- GeMgTe4 (space group No. 36): ML-r2SCAN+rVV10 CBM effective mass 0.38 m₀
- AlLaBaO4 (space group No. 63): ML-r²SCAN CBM effective mass 0.67 m₀
- B12H9Br3N2Mg (space group P-1): ML-r2SCAN+rVV10 CBM effective mass 3.1 m₀
- Pb2In4Al2Sr5O18 (space group No. 46): ML-r²SCAN CBM effective mass 0.39 m₀
- PuPbNa2Se4 (space group No. 10): ML-r2SCAN+rVV10 CBM effective mass 9.0 m₀
- CdClF (space group P4/nmm): ML-r²SCAN CBM effective mass 0.37 m₀
- GaPaV2O8 (space group Cmmm): ML-r²SCAN CBM effective mass 4.3 m₀
- Ta3WP6Se24 (space group No. 146): ML-r2SCAN+U CBM effective mass 3.3 m₀
- Cr2BaSr4O6S2 (space group No. 115): ML-r²SCAN CBM effective mass 2.62 m₀
- AcCrO4Cl (space group C2/m): ML-r²SCAN CBM effective mass 3.9 m₀
- C12H12AgK5N2O22S4 (space group No. 2): ML-r2SCAN+rVV10 CBM effective mass 16.4 m₀
- Y2O7Te2 (space group No. 138): ML-r²SCAN CBM effective mass 1.07 m₀
- Rb6ICl5 (space group No. 12): ML-r2SCAN+rVV10 CBM effective mass 0.41 m₀
- Sr3Si3H5Br3Cl7 (space group No. 12): ML-r²SCAN CBM effective mass 1.32 m₀
- Cr2TlLi2NaSb2S8 (space group No. 2): ML-r²SCAN CBM effective mass 1.70 m₀
- VTl3Li3Cl8 (space group No. 166): ML-r2SCAN+U+rVV10 CBM effective mass 0.62 m₀
- Sb10H10CdCl2N2 (space group No. 14): ML-r2SCAN+rVV10 CBM effective mass 0.54 m₀
- PuCuCl6 (space group No. 12): ML-r2SCAN+rVV10 CBM effective mass 6.3 m₀
- Fe4H16F4N2O2Pd (space group No. 5): ML-r2SCAN+rVV10 CBM effective mass 2.25 m₀
- Ca5Ge6P2F42 (space group Aea2): ML-r2SCAN+rVV10 CBM effective mass 1.83 m₀
- KPdH (space group Cmcm): ML-r2SCAN+rVV10 CBM effective mass 0.55 m₀
- InMnTlBr6 (space group No. 3): ML-r2SCAN+U+rVV10 CBM effective mass 1.09 m₀
- Ta7LaO12 (space group No. 14): ML-r²SCAN CBM effective mass 2.9 m₀
- RbZn2Se2O7H (space group No. 2): ML-r²SCAN CBM effective mass 2.33 m₀
- CoMo2Sb2O10 (space group C2/c): ML-r2SCAN+U CBM effective mass 3.3 m₀
- Cs11In6Rh2F35 (space group R-3): ML-r²SCAN CBM effective mass 8.4 m₀
- K3BrF2 (space group No. 11): ML-r2SCAN+rVV10 CBM effective mass 0.50 m₀
- KPSe2S (space group No. 71): ML-r2SCAN+rVV10 CBM effective mass 0.67 m₀
- CaBa2O3(O2) (space group Pmmn): ML-r2SCAN+U CBM effective mass 0.80 m₀
- Pu2AgLi3S6 (space group No. 1): ML-r2SCAN+rVV10 CBM effective mass 11.3 m₀
- PbGe6Se8 (space group R-3): ML-r2SCAN+rVV10 CBM effective mass 0.60 m₀
- Be2CaSi2O7 (space group No. 31): ML-r²SCAN CBM effective mass 0.52 m₀